Estimated by a model fitted to DFT

Crystal, Space group, Case, Functional, Result
zinc-blende SiGe, F-43m, "As on Si's site next to interstitial Fe, an ordered alloy", ML-estimated HSE06, binding energy (positive if they attract) (between neutral defects) 0.07 eV
rutile SnO2, P42/mnm, defect pair of a tantalum substitutional on tin and manganese at an interstitial site (Ta_{Sn}–Mn_{i}), ML-estimated HSE06, binding energy (positive if they attract) (between neutral defects) 0.17 eV
diamond (C), -, defect pair of a substitutional oxygen atom and chlorine at an interstitial site (O_{C}–Cl_{i}), ML-predicted HSE06, binding energy (positive if they attract) (Fermi level at the conduction band's bottom) 4.41 eV
monoclinic HfO2, P21/c, defect pair of beryllium at an interstitial site and copper at an interstitial site (Be_{i}–Cu_{i}), ML-estimated HSE06, binding energy (positive if they attract) (Be_i(0) + Cu_i(-1) → Be_i–Cu_i(-1)) 0.65 eV
bixbyite Y2O3, -, defect pair of a zinc substitutional on yttrium and iron at an interstitial site (Zn_{Y}–Fe_{i}), estimated HSE06, binding energy (positive if they attract) (Zn_Y(0) + Fe_i(+3) → Zn_Y–Fe_i(+3)) 1.17 eV
MgO, -, defect pair of a hafnium substitutional on magnesium and a sulfur substitutional on oxygen (Hf_{Mg}–S_{O}), ML-predicted HSE06, binding energy (positive if they attract) (Fermi level at the valence band's top) -1.24 eV
cubic BN, -, defect pair of a hafnium substitutional on boron and a nickel substitutional on boron (Hf_{B}–Ni_{B}), ML-HSE06, binding energy (positive if they attract) (Hf_B(+1) + Ni_B(-1) → Hf_B–Ni_B(0)) 1.02 eV
Si, -, defect pair of a substitutional sulfur atom and a substitutional titanium atom (S_{Si}–Ti_{Si}), ML-HSE06, binding energy (positive if they attract) (between neutral defects) 0.96 eV
4H-SiC, -, defect pair of a boron substitutional on carbon and a strontium substitutional on silicon (B_{C}–Sr_{Si}), surrogate HSE06, binding energy (positive if they attract) (B_C(-1) + Sr_Si(-1) → B_C–Sr_Si(-2)) 0.15 eV
zircon-type ZrSiO4, -, defect pair of a tungsten substitutional on silicon and iron at an interstitial site (W_{Si}–Fe_{i}), ML-estimated HSE06, binding energy (positive if they attract) (W_Si(0) + Fe_i(+1) → W_Si–Fe_i(+1)) 0.74 eV
cubic Sc2O3, No. 206, complex of sodium on the scandium site and chlorine on the oxygen site, ML-HSE06, binding energy (positive if they attract) (Fermi level at the conduction band's bottom) 0.4 eV
AlN, -, defect pair of a carbon substitutional on nitrogen and oxygen at an interstitial site (C_{N}–O_{i}), estimated HSE06, binding energy (positive if they attract) (C_N(0) + O_i(0) → C_N–O_i(0)) 1.32 eV
β-Si3N4, -, defect pair of a germanium substitutional on silicon and a scandium substitutional on silicon (Ge_{Si}–Sc_{Si}), ML-predicted HSE06, binding energy (positive if they attract) (Ge_Si(-2) + Sc_Si(-1) → Ge_Si–Sc_Si(-3)) -0.68 eV
CdTe, -, defect pair of a germanium substitutional on cadmium and copper at an interstitial site (Ge_{Cd}–Cu_{i}), estimated HSE06, binding energy (positive if they attract) (Ge_Cd(0) + Cu_i(+1) → Ge_Cd–Cu_i(+1)) 0.35 eV
bixbyite In2O3, -, defect pair of a bromine substitutional on oxygen and a lutetium substitutional on indium (Br_{O}–Lu_{In}), surrogate HSE06, binding energy (positive if they attract) (between neutral defects) -0.06 eV
α-CaF2, -, defect pair of a carbon substitutional on fluorine and an yttrium substitutional on calcium (C_{F}–Y_{Ca}), estimated HSE06, binding energy (positive if they attract) (C_F(-1) + Y_Ca(+1) → C_F–Y_Ca(0)) 1.23 eV
anatase (TiO2), -, defect pair of a phosphorus substitutional on titanium and interstitial titanium (P_{Ti}–Ti_{i}), ML-predicted HSE06, binding energy (positive if they attract) (P_Ti(+1) + Ti_i(+2) + e⁻ → P_Ti–Ti_i(+2)) 1.12 eV
HfSiO4, I41/amd, defect pair of a barium substitutional on silicon and a nickel substitutional on silicon (Ba_{Si}–Ni_{Si}), surrogate HSE06, binding energy (positive if they attract) (Ba_Si(-2) + Ni_Si(-1) → Ba_Si–Ni_Si(-3)) -0.02 eV
InGaZnO4, P2/m, "defect pair of a tin substitutional on zinc and hydrogen at an interstitial site (Sn_{Zn}–H_{i}), an ordered alloy", ML-HSE06, binding energy (positive if they attract) (Sn_Zn(+2) + H_i(+1) → Sn_Zn–H_i(+3)) -0.69 eV
Ge, -, defect pair of a substitutional aluminum atom and a substitutional tellurium atom (Al_{Ge}–Te_{Ge}), surrogate HSE06, binding energy (positive if they attract) (between neutral defects) 1.59 eV
2H-WSe2, P63/mmc, defect pair of a molybdenum substitutional on tungsten and a molybdenum substitutional on tungsten (Mo_{W}–Mo_{W}), surrogate HSE06, binding energy (positive if they attract) (Mo_W(0) + Mo_W(0) → Mo_W–Mo_W(0)) -0.16 eV
antiferrodistortive SrTiO3, -, defect pair of a lithium substitutional on titanium and a sulfur substitutional on oxygen (Li_{Ti}–S_{O}), ML-predicted HSE06, binding energy (positive if they attract) (Li_Ti(-3) + S_O(+6) → Li_Ti–S_O(+3)) 2.32 eV
Cu2O, Pn-3m, defect pair of a beryllium substitutional on copper and a copper-on-oxygen antisite (Be_{Cu}–Cu_{O}), ML-estimated HSE06, binding energy (positive if they attract) (Fermi level at the valence band's top) 0.27 eV
monoclinic ZrO2, P21/c, defect pair of an arsenic substitutional on oxygen and a barium substitutional on zirconium (As_{O}–Ba_{Zr}), ML-HSE06, binding energy (positive if they attract) (As_O(+5) + Ba_Zr(0) → As_O–Ba_Zr(+5)) 3.02 eV
ZnTe, -, defect pair of a zirconium substitutional on zinc and iron at an interstitial site (Zr_{Zn}–Fe_{i}), ML-predicted HSE06, binding energy (positive if they attract) (between neutral defects) 0.34 eV
beta-Ga2O3, C2/m, defect pair of an aluminum substitutional on gallium and fluorine at an interstitial site (Al_{Ga}–F_{i}), surrogate HSE06, binding energy (positive if they attract) (Fermi level at mid-gap) 0.14 eV
hexagonal La2O3, P-3m1, C on La's site next to Si on La's site, surrogate HSE06, binding energy (positive if they attract) (Fermi level at mid-gap) 0.74 eV
ordered Hf0.5Zr0.5O2, Pc, "defect pair of an iron substitutional on zirconium and an yttrium substitutional on zirconium (Fe_{Zr}–Y_{Zr}), an ordered alloy", ML-predicted HSE06, binding energy (positive if they attract) (Fe_Zr(+1) + Y_Zr(0) → Fe_Zr–Y_Zr(+1)) 0.36 eV
quartz (SiO2), P3221, defect pair of an iron substitutional on silicon and hydrogen at an interstitial site (Fe_{Si}–H_{i}), ML-estimated HSE06, binding energy (positive if they attract) (Fe_Si(-1) + H_i(+1) → Fe_Si–H_i(0)) 1.74 eV
molybdenite (MoS2), P63/mmc, defect pair of an aluminum substitutional on molybdenum and an oxygen substitutional on sulfur (Al_{Mo}–O_{S}), estimated HSE06, binding energy (positive if they attract) (Al_Mo(-3) + O_S(0) → Al_Mo–O_S(-3)) 0.26 eV
GaN, -, defect pair of a tin substitutional on gallium and chromium at an interstitial site (Sn_{Ga}–Cr_{i}), surrogate HSE06, binding energy (positive if they attract) (Sn_Ga(+1) + Cr_i(+2) → Sn_Ga–Cr_i(+3)) -1.07 eV
GaP, -, defect pair of a niobium substitutional on gallium and a tellurium substitutional on phosphorus (Nb_{Ga}–Te_{P}), surrogate HSE06, binding energy (positive if they attract) (Nb_Ga(+2) + Te_P(+1) → Nb_Ga–Te_P(+3)) -0.76 eV